Approximate values from a learned model for materials that may not exist

Ir2Ho5Te2 (#64), (001) slab / ML-r2SCAN / r2SCAN-calculated hydrogen adsorption energy ΔE_H -0.9 eV